Learned estimates of DFT results for materials that may not exist

[ML-r2SCAN+rVV10 with HSE06 band edges] Fm-3m Ac(100) on P-3m1 MgBr2(0001) (remark: this method failed a lab check): n-type Schottky barrier height = 0.19 eV
[ML-r2SCAN+rVV10 with HSE06 band edges] antiperovskite Ti3AlN(100) deposited on rhombohedral LaCuO2(01-12) (remark: this method failed a lab check): n-type Schottky barrier height = 1.15 eV
[ML-r2SCAN+rVV10 with HSE06 band edges] cubic YPt3(110) deposited on tetragonal ZnF2(110) (remark: this method failed a lab check): n-type Schottky barrier height = 1.28 eV
[ML-r2SCAN+rVV10 with HSE06 band edges] fcc Pt(100) deposited on cubic MgAl2O4(100), coincidence cell 2 (remark: this method failed a lab check): n-type Schottky barrier height = 3.59 eV
[ML-r2SCAN+rVV10 with HSE06 band edges] rhombohedral As(0001) deposited on chalcopyrite CuBS2(103) (remark: this method failed a lab check): n-type Schottky barrier height = 1.41 eV
[ML-r2SCAN+rVV10 with HSE06 band edges] ε-Cu15Si4(100) deposited on monoclinic LaTaO4(100) (remark: this method failed a lab check): n-type Schottky barrier height = 0.98 eV
[ML-r2SCAN+rVV10 with HSE06 band edges] I4/mcm Ta2B(001) on R-3m GeSb2Te4(0001) (remark: this method failed a lab check): n-type Schottky barrier height = -0.07 eV
[ML-r2SCAN+rVV10 with HSE06 band edges] antiperovskite Ti3InN(100) deposited on hexagonal BaAgP(10-10) (remark: this method failed a lab check): n-type Schottky barrier height = 0.50 eV